ZnC (P63/mmc) by ML-r2SCAN -> mean linear CTE at 300 K 14 10⁻⁶/K
Cu4In2Mg2Si2S11 (P2_1/c, #14) by ML-r2SCAN -> mean linear CTE at 300 K 11 10⁻⁶/K
platinum disulphide (P-3m1, #164) by ML-r²SCAN+rVV10 -> mean linear CTE at 300 K 9 10⁻⁶/K
SnCrGaO6 (P4_2nm, #102) by ML-r²SCAN+U+rVV10 -> mean linear CTE at 300 K 7 10⁻⁶/K
Al3CrMoSi (C2, #5) by ML-r²SCAN, quasi-harmonic to first order -> αV/3 at 300 K (r2SCAN) 11 10⁻⁶/K
Sb4Po3 (R-3m) by ML-r²SCAN+rVV10 -> mean linear CTE at 300 K 15 10⁻⁶/K
Ga4In7V2ScO21 (C2/c, #15) by ML-r²SCAN, quasi-harmonic to first order -> αV/3 at 300 K (r2SCAN) 6 10⁻⁶/K
Sc2AlN3 (Pnma) by ML-r2SCAN -> mean linear CTE at 300 K 8 10⁻⁶/K
Ru2Mn2O7 (Fd-3m, #227) by ML-r2SCAN -> mean linear CTE at 300 K 9 10⁻⁶/K
Zn3Cs2SiP4 (C222, #21) by ML-r²SCAN, quasi-harmonic to first order -> αV/3 at 300 K (r2SCAN) 19 10⁻⁶/K
TaW2Ge (P4/nmm) by ML-r2SCAN -> mean linear CTE at 300 K 6 10⁻⁶/K
CoYN2 (Amm2, #38) by ML-r²SCAN, quasi-harmonic to first order -> αV/3 at 300 K (r2SCAN) 7 10⁻⁶/K
Ti3Sc2Si (Fd-3m, #227) by ML-r2SCAN -> mean linear CTE at 300 K 9 10⁻⁶/K
Mg4BaO8 (R-3m, #166) by ML-r²SCAN+U -> mean linear CTE at 300 K 10 10⁻⁶/K
Pd4HgNiY5 (Pm, #6) by ML-r²SCAN, quasi-harmonic to first order -> αV/3 at 300 K (r2SCAN) 12 10⁻⁶/K
KY7Si14Ni16Ge2 (I4/mmm, #139) by ML-r²SCAN, quasi-harmonic to first order -> αV/3 at 300 K (r2SCAN) 12 10⁻⁶/K
barium orthothiosilicate (P2_1/c, #14) by ML-r2SCAN -> mean linear CTE at 300 K 18 10⁻⁶/K
SnCs2Te2 (P4_2/mcm, #132) by ML-r²SCAN+rVV10, quasi-harmonic to first order -> αV/3 at 300 K (r2SCAN) 27 10⁻⁶/K
Ca4YSc3Bi4Se16 (P-1) by ML-r²SCAN, quasi-harmonic to first order -> αV/3 at 300 K (r2SCAN) 13 10⁻⁶/K
GaCaSi (P6_3/mmc, #194) by ML-r²SCAN, quasi-harmonic to first order -> αV/3 at 300 K (r2SCAN) 15 10⁻⁶/K
Hf4ScS8 (C2, #5) by ML-r²SCAN, quasi-harmonic to first order -> αV/3 at 300 K (r2SCAN) 10 10⁻⁶/K
In16BiAs15 (I-43m) by ML-r²SCAN+rVV10, quasi-harmonic to first order -> αV/3 at 300 K (r2SCAN) 5 10⁻⁶/K
Pt4Mg8B (Fd-3m, #227) by ML-r2SCAN -> mean linear CTE at 300 K 11 10⁻⁶/K
HfAlInO5 (C2/m, #12) by ML-r²SCAN, quasi-harmonic to first order -> αV/3 at 300 K (r2SCAN) 3 10⁻⁶/K